Estimates, from a fitted model

compound | ML-estimated thermal conductivity [W/mK]
ZrAlGe (F-43m) is 21.5
Ca3.2Sr0.8GdB3O10 is 1.89
Pr2Ge2O7 is 2.16
Te6I2O11 is 1.72
BiNiOSe is 2.88
Na2Mg2Ge2S7 is 1.37
Gd4YAlS9 is 0.97
Nb2PdSe6 is 5.5
InSb0.62As0.38 is 6.9
TiNiN (F-43m) is 15.8
Pb0.27Sn0.73Se is 0.94
Eu0.91Sn0.09S is 1.79
ZrCuBi is 11.9
RuSi2 is 16.8
Cs2Ba(BrO3)4 is 0.85
VOsAs is 11.2
RbAgTe is 1.03
PtTa3Se6 is 2.14
CsSbSe3 is 0.63
LaSiPd3 is 13.1
PdPbF6 is 2.10
CsTmSe2 (R-3m) is 1.72
Sb3BrO4 (P2/c) is 1.53
YbEu2Ca2 is 8.6